Surrogate-model predictions

ML-predicted r²SCAN+rVV10 predicts that C2/m Al2O3(100) on top of Pnma GeS(100) has a work of separation per unit area of 0.4 J m-2.

ML-predicted r²SCAN+rVV10 gives P63/mmc Ti2AlC(0001) on I4/mmm NbPd3(001) a work of separation per unit area of 4.94 J m-2.